Machine-learning estimates, not calculations

ML-hybrid DFT (HSE06) predicts that the niobium–sulfur complex (Nb_W–S_Se) in 2H-WSe2 (P63/mmc) has an E_b (Nb_W (q = -1) + S_Se (q = 0) → (Nb_W-S_Se) (q = -1), energy released on pairing) of 0.01 eV. ML-predicted hybrid DFT (HSE06) gives the magnesium–fluorine complex (Mg_Sn–F_i) in α-SnO (P4/nmm) an E_b (neutral pair from neutral constituents, energy released on pairing) of 0.52 eV.